Values estimated by a neural network (not simulated directly)

Within ML-HSE06 + SOC, the interface of Al0.6875Ga0.3125As0.5625P0.4375 with AlAsP (P fraction 0.3125) grown on Al0.9375Ga0.0625As(001) (remark: this method failed a lab check) is found to have a valence band offset E_v(Al0.6875Ga0.3125As0.5625P0.4375) − E_v(AlAs0.6875P0.3125) of 0.15 eV. Within ML-HSE06 + SOC, the interface of In0.375Ga0.625As0.0625Sb0.9375 with CdSSe (Se fraction 0.375) grown on InP(001) (remark: this method failed a lab check) is found to have a valence band offset E_v(In0.375Ga0.625As0.0625Sb0.9375) − E_v(CdS0.625Se0.375) of 1.98 eV.